Estimates, from a fitted model

For each compound: ML-estimated enthalpy of formation [eV/atom]; ML-estimated total thermal conductivity [W/mK]
NdCdBr5 -1.74, 0.54
Ru1 Sn3 -0.18, 6.8
Ag1 Ge1 Mn3 O8 -1.71, 2.71
As2 F6 -2.19, 1.29
I6 Sc1 Tb1 -1.50, 0.68
Br6 Cs2 K1 Pr1 -2.18, 0.51
Mn1 O4 Pt1 -1.22, 20.7
Br2 I1 K1 O2 -0.91, 0.53
Al1 Ca1 Pb1 -0.41, 7.7
Ca1 Cd2 -0.32, 34.2
BiTe0.69S0.31I -0.31, 0.51
I3 Nd1 O9 -1.07, 1.14
Be1 O4 Se1 -1.54, 10.7
Ba10 Br3 Ge3 N15 Si4 -1.29, 1.60
Ba3 K4 O18 Pb2 Se3 -1.80, 1.26
Na3TbCl6 -2.32, 1.08
Mo0.97W0.03N0.98 -0.49, 26.4
Ba1 Cr3 O7 Tb1 -2.88, 2.48
Co1 S39 Sb25 -0.29, 1.11
Nb2 Ni1 O14 S1 V2 -2.25, 2.30
Ni4 O1 -0.32, 27.9
Dy2Nb2O7 [Fd-3m] -3.36, 2.02
Br1 F1 Hg1 -1.07, 0.66
Cl6 K2 Na1 V1 -1.98, 1.12